Estimates, from a fitted model

# ML-estimated heat of formation [eV/atom]; ML-estimated shear modulus [GPa]; ML-estimated atomic volume Ω [Å³/atom]; ML-estimated melting temperature T_m [K]
Na2PdF6 -2.23 17.2 12.99 790
GaAs2 (#139) -0.27 34.2 22.4 1000
Gd3TaO7 -3.66 79 13.66 2400
Sr9Tl2O12 -2.60 51 16.38 2000
CMg2 -0.06 88 13.51 1800
BaP4O11 -2.64 25.1 13.54 1000
Cs4RbSmPtCl10 -2.06 7.4 34.1 900
As0.96Sb1.04O3 -1.42 17.1 16.19 740